Machine-learning estimates, not calculations

With ML-predicted HSE06 hybrid DFT, we obtain for a B–Cu defect pair (B_Ga–Cu_Ga) in wurtzite gallium mononitride a binding energy (positive if they attract) (B_Ga(+1) + Cu_Ga(0) → B_Ga–Cu_Ga(+1)) of 0.39 eV.
Calculations on Se diffusing interstitially in rhombohedral lithium metatantalate in R3c (net charge 0) with surrogate r2SCAN meta-GGA yield a migration barrier of 0.86 eV.
Calculations on a Be–F defect pair (Be_i–F_i) in alpha-germanium with estimated HSE06 hybrid DFT yield a binding energy (positive if they attract) (Be_i(0) + F_i(-1) → Be_i–F_i(-1)) of 0.47 eV.
With ML-estimated HSE06 hybrid DFT, we obtain for a Ga–P defect pair (Ga_As–P_Ga) in cubic gallium monoarsenide a binding energy (positive if they attract) (between neutral defects) of 2.77 eV.
Calculations on a vacancy of Zn next to interstitial Fe in wurtzite ZnO in P63mc with ML-predicted HSE06 hybrid DFT yield a binding energy (positive if they attract) (Fermi level at the conduction band's bottom) of 2.91 eV.
Calculations on a vacancy–Mn defect pair (V_N–Mn_i) in boron nitride (BN) in F-43m with surrogate HSE06 hybrid DFT (remark: shallow levels aren't counted) yield a transition level above valence band (+3/+2) of 0.76 eV.
Calculations on an I–P defect pair (I_O–P_Al) in corundum (aluminum(III) oxide) with surrogate HSE06 hybrid DFT yield a binding energy (positive if they attract) (I_O(+1) + P_Al(+2) → I_O–P_Al(+3)) of -0.22 eV.
Calculations on a Mg–F defect pair (Mg_Si–F_i) in 4H-carborundum with ML-HSE06 hybrid DFT (remark: shallow levels aren't counted) yield a transition level above valence band (0/-1) of 1 eV.
With ML-predicted HSE06 hybrid DFT, we obtain for a Cu–Ni defect pair (Cu_i–Ni_i) in c-elemental silicon a binding energy (positive if they attract) (Fermi level at the valence band's top) of 0.12 eV.
With estimated HSE06 hybrid DFT, we obtain for Fe on Hf's site next to Ti on Hf's site in HfO2 in Pca21 a binding energy (positive if they attract) (Fe_Hf(-1) + Ti_Hf(0) → Fe_Hf–Ti_Hf(-1)) of 0.1 eV.
Calculations on Al on Mo's site next to Re on Mo's site in 2H-MoS2 in P63/mmc with ML-predicted HSE06 hybrid DFT yield a binding energy (positive if they attract) (Al_Mo(-1) + Re_Mo(+1) → Al_Mo–Re_Mo(0)) of 0.37 eV.
With ML-estimated HSE06 hybrid DFT, we obtain for Sb diffusing interstitially in zinc-blende boron monoarsenide in F-43m (singly negative) a migration barrier of 1.48 eV.
Calculations on a Ga–Li defect pair (Ga_Sr–Li_i) in tetragonal strontium titanium trioxide in I4/mcm with ML-HSE06 hybrid DFT yield a binding energy (positive if they attract) (Fermi level at the host's own trapped hole's level) of 0.3 eV.
Calculations on a Fe–Nb defect pair (Fe_Si–Nb_Si) in low quartz (silicon(IV) oxide) with ML-estimated HSE06 hybrid DFT yield a binding energy (positive if they attract) (between neutral defects) of 3.63 eV.
Calculations on an Al–Mg defect pair (Al_Hf–Mg_Zr) in ordered Hf0.5Zr0.5O2 in Pc (an ordered alloy) with ML-predicted HSE06 hybrid DFT (remark: shallow levels aren't counted) yield a transition level above valence band (-1/-3) of 1.68 eV.
With surrogate HSE06 hybrid DFT, we obtain for Na on In's site next to Sn on Ga's site in InGaZnO4 in P2/m (an ordered alloy) a binding energy (positive if they attract) (between neutral defects) of 2.81 eV.